# A fitted model's guesses for known or invented materials

- CoAl<sub>2</sub>ScSe<sub>6</sub> [Cc]: ML-r2SCAN+rVV10 and r2SCAN piezoelectric coefficient d<sub>33</sub> maximized over crystal orientation 4.0 pC/N
- La2AgSi [Amm2]: ML-r2SCAN cohesive energy with SOC 4.33 eV atom⁻¹
- Ta<sub>2</sub>C(0001)–Rh(001) interface: ML-r2SCAN+rVV10 (remark: this method failed a lab check) θ<sub>c</sub> 2 °
- AgRhZn<sub>2</sub> [P-3m1]: ML-r2SCAN reflectivity (550 nm) 54.8 %